A fitted model's guesses for possibly hypothetical materials:

The (114) surface of TiZn3 (space group I4/mmm) was studied in ML-RPBE, where its DFT-RPBE adsorption energy E_ads of H equals -0.3 eV.

KBr (110) covered by Pt3Sn (111) was studied in ML-r2SCAN+rVV10 with HSE06 band edges, where its electron Schottky barrier equals 2.9 eV.